ML estimates:

triclinic Ni11Fe2O14(2-21) slab (P-1) by ML-r2SCAN -> VBM depth below vacuum 4.70 eV
triclinic LiY5Hf2P4Se22(10-1) slab (P1) by ML-r²SCAN+rVV10 -> VBM depth below vacuum 5.64 eV
MgB2Si16 (C2/m), (001) surface by ML-r2SCAN -> VBM depth below vacuum 4.31 eV
orthorhombic LiInPbO4(110) slab (Imma) by ML-r2SCAN -> VBM depth below vacuum 6.38 eV